# Values estimated by a neural network for materials that may not exist (not calculations)

We ran ML-DFT-HSE06 on the zinc hafnium nitride ZnHfN2 [R-3m, no. 166] and found that its electronic contribution to the dielectric constant is 7.38. When Hg2CuBS4 [Pmn2_1, no. 31] is calculated with ML-DFT-HSE06, the electronic contribution to the dielectric constant is 7.41. We ran ML-r²SCAN and r²SCAN+rVV10 on the potassium bismuth cadmium chloride K4Bi2CdCl12 [R-3m, no. 166] and found that its electronic contribution to the dielectric constant is 3.04. When the zinc cadmium mercury sulfide Zn2Cd3HgS6 [R3, no. 146] is calculated with ML-DFT-r2SCAN, the electronic contribution to the dielectric constant is 5.94. When Sr2Lu2Mg4Cd2Se3S8 [I-42m] is calculated with ML-r²SCAN and r²SCAN+rVV10, the electronic contribution to the dielectric constant is 5.17. When the cesium cobalt iron selenide Cs2CoFeSe4 [Fddd, no. 70] is calculated with ML-DFT-r2SCAN, the high-frequency dielectric constant ε_∞ (r2SCAN) is 6.30. We ran ML-DFT-r2SCAN on the potassium zirconium selenide K2ZrSe3 [Cmc2_1, no. 36] and found that its electronic contribution to the dielectric constant is 4.47. We ran ML-DFT-HSE06 on BiTlSmBrO4 [P4/mmm, no. 123] and found that its electronic contribution to the dielectric constant is 5.14. When BiB4O9H3 [P-1, no. 2] is calculated with ML-DFT-HSE06, the electronic contribution to the dielectric constant is 2.92. We ran ML-r²SCANh on Mg5Sc4Cd2S13 [R-3m] and found that its electronic contribution to the dielectric constant is 5.58. We ran ML-DFT-HSE06 on Sn2YO3Cl [P4/nmm, no. 129] and found that its electronic contribution to the dielectric constant is 5.26. We ran ML-r²SCAN and PBEsol+U on ZnW3S4 [P-1] and found that its electronic contribution to the dielectric constant is 15.0. We ran ML-HSE06, on the structure from r²SCAN on Ti2Cd10Sn3Pt5O30 [P3] and found that its electronic contribution to the dielectric constant is 5.19. We ran ML-DFT-r2SCAN on Mg2Si5O12 [C222, no. 21] and found that its electronic contribution to the dielectric constant is 2.23. We ran ML-DFT-HSE06 on LuRb6Si10Sb3O29 [P-1, no. 2] and found that its electronic contribution to the dielectric constant is 2.60. We ran ML-DFT-r2SCAN on Cr3SiGe2H3O12 [C222_1, no. 20] and found that its high-frequency dielectric constant ε_∞ (r2SCAN) is 3.85. We ran ML-DFT-r2SCAN on CuInCd3Zn11S16 [Cmce, no. 64] and found that its electronic contribution to the dielectric constant is 5.85. We ran ML-DFT-r2SCAN on Ra5As2O2 [Fmmm, no. 69] and found that its high-frequency dielectric constant ε_∞ (r2SCAN) is 6.93. When TiLi2GeO5 [P4/nmm, no. 129] is calculated with ML-DFT-HSE06, the electronic contribution to the dielectric constant is 3.32. When PdKRbTeO5 [P2_1/m, no. 11] is calculated with ML-DFT-HSE06, the electronic contribution to the dielectric constant is 3.24. We ran ML-DFT-r2SCAN on ThGe2S6 [P-31m, no. 162] and found that its high-frequency dielectric constant ε_∞ (r2SCAN) is 7.31. We ran ML-DFT-r2SCAN on LiAl2Ag2SbWO10 [I-4, no. 82] and found that its electronic contribution to the dielectric constant is 3.53. When the bismuth zinc tantalum oxide BiZn32Ta15O72 [P3, no. 143] is calculated with ML-DFT-HSE06, the electronic contribution to the dielectric constant is 4.27. When ZnTeO4 [C2/m, no. 12] is calculated with ML-r²SCANh, the electronic contribution to the dielectric constant is 3.64. We ran ML-r²SCAN0 on the potassium holmium fluoride K2HoF5 [Pnma, no. 62] and found that its electronic contribution to the dielectric constant is 2.02. When YSi9O2 [P-3m1] is calculated with ML-DFT-HSE06, the electronic contribution to the dielectric constant is 8.7. We ran ML-DFT-r2SCAN on Be4Ra3Si4B4O21 [Cm, no. 8] and found that its electronic contribution to the dielectric constant is 2.95. When Zn4GeTe6 [Cc, no. 9] is calculated with ML-DFT-r2SCAN, the high-frequency dielectric constant ε_∞ (r2SCAN) is 9.7. We ran ML-DFT-r2SCAN on Zn2Cu2Sb2O9 [P-3c1, no. 165] and found that its high-frequency dielectric constant ε_∞ (r2SCAN) is 5.00. When the europium scandium oxide EuSc2O4 [Fd-3m, no. 227] is calculated with ML-DFT-HSE06, the electronic contribution to the dielectric constant is 4.28. We ran ML-DFT-HSE06 on the lithium lanthanum gold oxide LiLa4AuO8 [Cmmm, no. 65] and found that its electronic contribution to the dielectric constant is 4.36. When the strontium thulium oxide SrTm2O4 [Cmcm, no. 63] is calculated with ML-DFT-r2SCAN, the high-frequency dielectric constant ε_∞ (r2SCAN) is 3.86.